In place of calculations or measurements, all entries below give a machine-learned model's estimate of what the named method would yield. Some random noise has been added.

The short answer is that the ML-estimated DFT (r2SCAN) segregation energy for the tungsten interstitial at an interface site in the Ir/Si (111) stack (remark: an idealized interface) is -2.2 eV.
Density functional theory with ML-estimated DFT (r2SCAN) puts the dopant segregation energy (best interface site relative to the semiconductor interior, negative if the interface is preferred) for the fluorine interstitial at the interface between RhSi and Si (110) (remark: an idealized interface) at -1.4 eV.
The ML-estimated DFT (r2SCAN) prediction for the segregation energy per dopant atom of tellurium occupying one Si site at the interface of ZrVSi on Si (110) (remark: an idealized interface) is about -2.3 eV.
[ML-estimated DFT (r2SCAN)] The bulk-to-interface segregation energy for one sodium atom in an interstitial position sitting between the Pt₂Si film and the Si (111) surface (remark: an idealized interface) is -1.2 eV.
The ML-estimated DFT (r2SCAN) number for the bulk-to-interface segregation energy of nitrogen occupying one Si site at the buried interface of NbCo₂Ga-covered Si (100) (remark: an idealized interface) is about -2.80 eV.
The ML-estimated DFT (r2SCAN) result for the interface segregation energy of the VN/Si (100) heterointerface hosting the iron interstitial (remark: an idealized interface) is -1.2 eV.
We report the ML-estimated DFT (r2SCAN) segregation energy per atom (most stable interface position minus a position inside the semiconductor) for sulfur on a host lattice site at the a-Ga₀.₉Al₀.₁O₁.₅/Si (100) interface (remark: an idealized interface; a learned potential made the glass) as -1.6 eV.
Note on a single sulfur interstitial where a-La₀.₉Ga₀.₁O₁.₅ meets SiGe (100) (remark: an idealized interface; a learned potential made the glass): best-site segregation energy with ML-estimated DFT (r2SCAN) is -2.1 eV.
